Estimated by a model fitted to DFT

Compound, Method, Remark, Ideal work of separation [J/m^2]
Pm-3m VTc(100) on Fm-3m CaF2(110), ML-r2SCAN+rVV10, this method failed a lab check: work of separation, 1.12
Mo₃Te₄(10-11) on top of LiTl(110), ML-r2SCAN+rVV10, -, 1.05
CoAl(110) on top of Si₂N₂O(110), ML-r2SCAN+rVV10, this method failed a lab check: work of separation, 1.93
I4/m Nb5Te4(110) on P63mc AlN(11-20), ML-r2SCAN+rVV10, this method failed a lab check: work of separation, 0.88
NiGe(101) on top of BaTe₃(100), ML-r2SCAN+rVV10, this method failed a lab check: work of separation, 1.33
La(111) on KTaO3(110) (cubic perovskite structure), ML-r2SCAN+rVV10, this method failed a lab check: a work of adhesion's change between two substrates, 1.82
Au(100) on top of Ti(0001), ML-r2SCAN+rVV10, -, 4.31
Ca(111) on top of TbMg(111), ML-r2SCAN+rVV10, -, 1.28
CuZn(110)/wurtzite-type ZnO(10−10) stack, ML-r2SCAN+rVV10, this method failed a lab check: a work of adhesion's change between two substrates, 1.4
Au(100) on top of Bi₂Se₃(0001), ML-r2SCAN+rVV10, this method failed a lab check: work of separation, 0.81
NiMnSb(111) on top of LaMg₂(111), ML-r2SCAN+rVV10, -, 2.25
LiZn(110) on top of ZnTiO₃(10-14), ML-r2SCAN+rVV10, this method failed a lab check: work of separation, 1.31
TiB₂(0001) on top of Ti₂O₃(0001), ML-r2SCAN+rVV10, -, 3.71
V₃Sb(100) on top of VB(010), ML-r2SCAN+rVV10, -, 5.17
Pm-3m TiRe(111) on P63/mmc Ti3Al(0001), ML-r2SCAN+rVV10, -, 5.1
Zr(10-11) on top of Ba₂CaWO₆(112), ML-r2SCAN+rVV10, this method failed a lab check: work of separation, 2.55
Si(100) on top of PbTi₃O₇(001), ML-r2SCAN+rVV10, -, 1.76
RuAl(110)/matlockite-type LaOBr(001) stack, ML-r2SCAN+rVV10, this method failed a lab check: a work of adhesion's change between two substrates, 0.48
YCu₅(0001) on top of NbSe₂(0001), ML-r2SCAN+rVV10, -, 2.06
InF₃(01-12) on top of Bi₂Te₃(0001), ML-r2SCAN+rVV10, -, 0.24
Zr₃AlN(001) on top of BiInO₃(100), ML-r2SCAN+rVV10, this method failed a lab check: work of separation, 3.91
ZnGeAs₂(110) on top of CdF₂(110), ML-r2SCAN+rVV10, -, 1.16
P4/mbm YB4(110) on P63mc GaN(10-10), ML-r2SCAN+rVV10, this method failed a lab check: work of separation, 2.51
YRh₂(110) on top of Gd₂Sn₂O₇(110), ML-r2SCAN+rVV10, this method failed a lab check: work of separation, 2.15